{"compound": "Nb3Ni/HfO2 stack", "method": "ML-r2SCAN meta-GGA", "remark": "a learned potential made the glass; this method failed a lab check", "EWF [eV]": 3.79}